Estimates for ideal, clean interfaces

1. La2O3(01-11) [P-3m1]/BiAlO3(11-20) [R3c] interface: ML-r2SCAN+rVV10 work of separation 1.34 J/m²
2. In(110) [I4/mmm]/LuS(100) [Fm-3m] interface: ML-r2SCAN+rVV10 work of separation 1.11 J/m²
3. Pm-3m MgPd(111) on Fm-3m Ni(100): ML-r2SCAN+rVV10 work of separation 3.21 J/m²
4. BaSnO3(100) [Pm-3m]/HgF2(110) [Fm-3m] interface: ML-r2SCAN+rVV10 work of separation 1.47 J/m²
5. Pd3Sn(100) [Pm-3m]/ZrRh3(111) [Pm-3m] interface: ML-r2SCAN+rVV10 work of separation 3.84 J/m²
6. PdAs2(100) [Pa-3]/ThGe(100) [Fm-3m] interface: ML-r2SCAN+rVV10 work of separation 2.04 J/m²
7. Fm-3m Rb2O(111) on P-6m2 InSe(0001): ML-r2SCAN+rVV10 work of separation 0.32 J/m²
8. VB(010) [Cmcm]/BaI2(100) [Pnma] interface: ML-r2SCAN+rVV10 (remark: this method failed a lab check: work of separation) work of separation 0.88 J/m²
9. Y(0001) coating on TiSi2(001) (C49 structure): ML-r2SCAN+rVV10 (remark: this method has passed no lab check, and failed one on pairs that react) work of separation 2.99 J/m²
10. NdCd(100) [Pm-3m]/NdS(100) [Fm-3m] interface: ML-r2SCAN+rVV10 work of separation 1.22 J/m²
11. TiSi(110) [Pnma]/CdS(110) [F-43m] interface: ML-r2SCAN+rVV10 (remark: this method failed a lab check: work of separation) work of separation 1.21 J/m²
12. Mo3Ge(111) [Pm-3n]/Cu(111) [Fm-3m] interface: ML-r2SCAN+rVV10 work of separation 3.49 J/m²
13. CuAlO2(11-20) [R-3m]/Ge2ON2(100) [Cmc21] interface: ML-r2SCAN+rVV10 work of separation 1.72 J/m²
14. Fm-3m Au(110) on P2/c ScNbO4(110): ML-r2SCAN+rVV10 (remark: this method failed a lab check: work of separation) work of separation 0.74 J/m²
15. TiAl(101) coating on AlPO4(10−12) (berlinite structure): ML-r2SCAN+rVV10 (remark: this method failed a lab check: a work of adhesion's change between two substrates) work of separation 1.16 J/m²
16. TmOI(001) [P4/nmm]/K2SnCl6(110) [Fm-3m] interface: ML-r2SCAN+rVV10 work of separation 0.11 J/m²
17. CoSn2(100) [I4/mcm]/W2C(010) [Pbcn] interface: ML-r2SCAN+rVV10 work of separation 2.82 J/m²
18. Nb5Se4(110) [I4/m]/PbS(100) [Fm-3m] interface: ML-r2SCAN+rVV10 (remark: this method failed a lab check: work of separation) work of separation 0.63 J/m²
19. Nb(100) [Im-3m]/Co2FeAl(110) [Fm-3m] interface: ML-r2SCAN+rVV10 work of separation 4.08 J/m²
20. Si3Ge(210) [P-4m2] [diamond structure (310)]/SrAgP(10-12) [P63/mmc] interface: ML-r2SCAN+rVV10 work of separation 1.6 J/m²
21. Ag(111) coating on NbSi2(0001) (C40 structure): ML-r2SCAN+rVV10 (remark: this method has passed no lab check, and failed one on pairs that react) work of separation 2.25 J/m²
22. AuZn(111) [Pm-3m]/CaPdF6(01-12) [R-3] interface: ML-r2SCAN+rVV10 (remark: this method failed a lab check: work of separation) work of separation 2.77 J/m²
23. LuIr2(110) [Fd-3m]/Rh2P(110) [Fm-3m] interface: ML-r2SCAN+rVV10 work of separation 4.01 J/m²
24. TiAl3(001) [I4/mmm]/HoMg(110) [Pm-3m] interface: ML-r2SCAN+rVV10 work of separation 2.59 J/m²